| compound | symmetry | theory | hydrostatic bulk modulus [GPa] |
|---|---|---|---|
| Sb2O(SeO4)2 | P41212 | ML-r²SCAN | 33 |